Machine-learning estimates for real and hypothetical materials.

With ML-DFT-r2SCAN, we obtain for palladium zirconium fluoride (PdZrF$_8$) in #66 an optical dielectric constant of 3.12. With ML-HSE06, on the structure from r2SCAN+rVV10, we obtain for thallium indium iodide (TlInI$_3$) in #62 an ε$_∞$ (HSE06) of 5.77.